Estimates, from a fitted model

ML-estimated thermal conductivity [W/(m K)]
TlGe₂RhO₆ is 2.7
Eu₂Fe₄O₉ is 4.6
Na₁.₈Mo₅.₉₄Ta₀.₀₆Se₆ is 2.9
VS₀.₈₇Se₁.₁₃ is 3.1
GaS₀.₆Se₀.₄ is 8
Ag₈GeO₆ is 1.0
Cd₂Ge is 12
Y3Zn3Bi2Pd4 is 15
Sn₃Se₄O is 1.1
La₂Si (space group No. 166) is 4.5
PdCl₄ (palladium tetrachloride) is 3.3
Dy1.98Ni0.02O3 is 7.4
V₀.₀₁Ti₀.₉₉B₁.₉₇ is 110
Bi₂MgSe₄ (space group No. 227) is 0.9
MgScSb is 14
NaI₀.₅Cl₀.₅ is 1.8